Machine-learning estimates, not calculations

## hafnium oxide [Pca21, no. 29], migration of the C_O–V_O pair, polar orthorhombic, +2 charge state
ML-predicted HSE06 results
migration barrier: 1.52 eV